| Crystal | Symmetry | Case | Method | γ_surf [J m⁻²] |
|---|---|---|---|---|
| NiIn₂ | I4/mmm, no. 139 | (101) face | ML-DFT (r2SCAN) | 0.95 |
| Hf₁₆PdRh₇ | I4̄m2, no. 119 | (001) face | ML-DFT (r2SCAN) | 2.00 |
| LaCs₇Na₆O₁₄ | R3̄, no. 148 | (21̄1̄3) face | ML-DFT (r2SCAN) | 0.33 |
| AgCuZnSiTe₄ | Pc, no. 7 | (010) face | ML-DFT (r2SCAN) | 0.22 |